# Learned estimates of DFT results for real and hypothetical materials (not first-principles results)

Task: estimate the ML-r2SCAN+U and HSE06 result for zinc platinum vanadium oxide (ZnPtV2O8) (P222_1).
Answer: high-frequency dielectric constant 4.7

Q: What does ML-r2SCAN and r2SCAN+rVV10 give for potassium lithium mercury telluride (KLiHgTe2) (I-4m2)?
A: The high-frequency dielectric constant is 7.1.

Task: estimate the ML-hybrid DFT (HSE06) result for BiSbSeS2 (Pnma).
Answer: high-frequency dielectric constant 12

Q: What does ML-hybrid DFT (HSE06) give for barium lanthanum tungsten oxide (Ba2LaWO6) (P2_1/c)?
A: The high-frequency dielectric constant is 4.6.